Read every value below as a machine-learned estimate of what the stated method would give, not as a calculation or measurement. Some random noise has been added.

Within the estimated HSE06 approximation, the pair binding energy for interstitial Pd in the first coordination shell of the F_As substitutional defect in In0.5Ga0.5As, with In and Ga in alternate (001) planes (the real alloy is mostly random) (remark: all defects neutral) takes the value 1.59 eV.
With exchange and correlation described by estimated HSE06, the neutral-pair binding energy for a single Zn atom replacing Mo and a single Au atom replacing Mo in adjacent positions in the monolayer MoSe2 lattice is about 1.3 eV.
The association energy (energy released on pairing, with all species neutral) that estimated HSE06 assigns to Si with In at a site normally held by Si sitting right next to Re occupying one Si site is about -0.1 eV.
The estimated HSE06 data give the pair binding energy (neutral charge states, negative if unbound) for the N-on-O substitution and a single Au atom replacing Cu on neighbouring sites in cuprite Cu2O as 0.4 eV.
In this work, the neutral-pair binding energy for the nearest-neighbour configuration of one Mo atom in an interstitial position and a vacant O site in fluorite CeO2 at the estimated HSE06 level is about 1.00 eV.
The predicted dopant segregation energy (best interface site relative to the semiconductor interior, negative if the interface is preferred) for Pd at an interstitial site located at the Si(111)/RhGa boundary (remark: an idealized interface), using estimated r2SCAN, is -1.5 eV.
For the Ir(001)-on-scheelite-type LiYF4(112) interface carrying 2.1 atoms of C per square nanometre (remark: not checked against measurements), the estimated r2SCAN relaxed adhesion energy (work per area to split the interface, minimized over which surface keeps the impurity) is about 0.13 J/m².
For the Nb(110)/HfO2(-111) (baddeleyite structure) boundary decorated with 8.0 atoms of P per square nanometre (remark: this method failed a lab check: a work of adhesion's change between two substrates), estimated r2SCAN+rVV10 gives the relaxed film-substrate work of separation as 0.85 J/m².
Our estimated HSE06 estimate of the pair binding strength (energy by which the neutral pair lies below its separate neutral constituents) for substitutional Sr on the Cu site as a nearest neighbour of a vacant O site in cuprite Cu2O is 0.2 eV.
For interstitial Hf at an interface site in the Hf2Au/Si(110) stack (remark: an idealized interface), the interface segregation energy (lowest-energy interface site minus semiconductor bulk site) at the estimated r2SCAN level of theory is -2.94 eV.
Using estimated HSE06, we find that the binding energy (neutral pair relative to its separate neutral parts, positive if bound) for a pair of adjacent defects in bixbyite Y2O3 comprising a vacant Y site and one Si atom in place of a host Y atom is 4.8 eV.
We consider a vacancy decorated with two Mg and one P on adjacent substitutional sites in Si (remark: all defects neutral), for which the estimated HSE06 total binding energy is 6.1 eV.
For reference, the estimated HSE06 stepwise interstitial binding energy for a cluster of two C substituted next to a vacancy in germanium with a single H interstitial attached (remark: all defects neutral) is 3.4 eV.
With exchange and correlation described by estimated r2SCAN, the segregation energy for the B_Si substitutional defect where YZn meets Si(110) (remark: an idealized interface) is -1.9 eV.
